Calculated results with some random noise added

formula & space group & case & functional & result \\
\hline
beta-Ga2O3 & C2/m & S on O's site next to interstitial Li & approximate HSE06 & binding energy (positive if they attract) (S_O(0) + Li_i(+1) → S_O–Li_i(+1)) -0.06 eV \\
β-Si3N4 & P63/m & H_i interstitial beside a Mg atom occupying a Si site & approximate HSE06 & pair binding energy for a Fermi level at mid-gap 1.79 eV \\